Surrogate-model predictions

Formula & Theory & Remark & Work of separation [J/m²] \\
\hline
film of cesium tellurium chloride (110) [Fm-3m] on arsenic telluride (001) [C2/m] & ML-r2SCAN+rVV10 & - & 0.22 \\
beryllium (0001)/fluorite-type ceria (111) interface & ML-r2SCAN+rVV10 & this method failed a lab check: a work of adhesion's change between two substrates & 1.79 \\
film of hafnium dihydride (101) [I4/mmm] on calcium bromide (100) [Pnnm] & ML-r2SCAN+rVV10 & this method failed a lab check: work of separation & 0.22 \\
film of scandium monosilicide (111) [Cmcm] on zirconium carbide (100) [Fm-3m] & ML-r2SCAN+rVV10 & - & 2.23 \\